Values estimated by a neural network (not calculations):

ML-r2SCAN run on GdI₂KLa₂O₄ (P4/mmm), neutral potassium vacancy defect, at the K-rich extreme finished: defect formation enthalpy ΔH_f = 3.47 eV
ML-r2SCAN+rVV10 run on NaScSe₂ (I4₁/amd), neutral selenium vacancy defect, at the Se-rich extreme finished: defect formation enthalpy ΔH_f = 4.32 eV
ML-r2SCAN run on SnSc4Hf2O12 (P1), neutral O vacancy, O-rich finished: defect formation enthalpy ΔH_f = 4.58 eV
ML-r2SCAN run on O₄SnTi (I4₁md), neutral tin vacancy defect, at the Sn-rich extreme finished: defect formation enthalpy ΔH_f = 10.15 eV